Machine-learning estimates for possibly hypothetical materials.

When ZnFeMoRuO6 (R32) is calculated with ML-r2SCAN, the G is 65 GPa. We ran ML-r²SCAN with HSE06 band edges on Rh3Te2 on a diamond (100) substrate (remark: this method failed a lab check) and found that its Schottky barrier to the conduction band is 4.31 eV. We ran ML-r2SCAN on Lu15NbCr7TcO48 (P1) and found that its K0 is 138 GPa. When the GaSb/Hg0.25Mg0.75S0.3125Se0.6875 heterojunction, (001) orientation, at the in-plane lattice constant of InAs is calculated with ML-HSE06 + spin-orbit coupling (remark: this method failed a lab check), the band offset VBM(GaSb) − VBM(Hg0.25Mg0.75S0.3125Se0.6875) is 1.79 eV.